Calculated results with some random noise added

## 3C-SiC, defect pair of P replacing Si and the C vacancy
approximate HSE06 results
double donor level (+2/+1) above E_v: 1.19 eV

## ordered Hf0.5Zr0.5O2 (space group No. 7), defect pair of Si replacing Hf and the Zr vacancy, chemically ordered alloy
approximate HSE06 results
remark: Si_Hf–v_Zr(0) can rearrange into a lower defect; the host may rearrange around Si_Hf–v_Zr(0); the host may rearrange around Si_Hf–v_Zr(-1); Si_Hf–v_Zr can rearrange into a lower defect
acceptor level (0/-1) above E_v: 1.47 eV